Estimated by a model fitted to DFT

When the Si_C-Kᵢ associate in 4H-SiC in P6₃mc is calculated with ML-predicted HSE06 (remark: shallow levels aren't counted), the transition level above valence band (+2/+1) is 0.01 eV.
We ran estimated HSE06 on the La_Hf-Oᵢ associate in monoclinic HfO₂ in P2₁/c and found that its binding energy (positive if they attract) (La_Hf(0) + O_i(+2) → La_Hf–O_i(+2)) is 0.96 eV.
When a vacancy of Zr next to interstitial F in monoclinic ZrO2 in P21/c is calculated with ML-HSE06, the binding energy (positive if they attract) (Fermi level at the conduction band's bottom) is 0.09 eV.
When the Ni_Ga-Sr_Ga associate in wurtzite GaN in P6₃mc is calculated with estimated HSE06, the binding energy (positive if they attract) (Ni_Ga(0) + Sr_Ga(0) → Ni_Ga–Sr_Ga(0)) is 0.72 eV.
We ran ML-HSE06 on the Ag_Si-Clᵢ associate in Si-I (remark: shallow levels aren't counted) and found that its transition level above valence band (+1/0) is 0.38 eV.
We ran ML-HSE06 on the Na_Hf-Re_Zr associate in ordered Hf₀.₅Zr₀.₅O₂ in Pc (ordered alloy) (remark: shallow levels aren't counted) and found that its transition level above valence band (0/-1) is 3.02 eV.
When Mn on Ga's site next to a vacancy of Ga in β-Ga2O3 in C2/m is calculated with surrogate HSE06 (remark: shallow levels aren't counted), the transition level above valence band (0/-1) is 1.64 eV.
When the Al_Si-Oᵢ associate in alpha-quartz SiO₂ is calculated with ML-estimated HSE06 (remark: shallow levels aren't counted), the transition level above valence band (+2/+1) is 0.24 eV.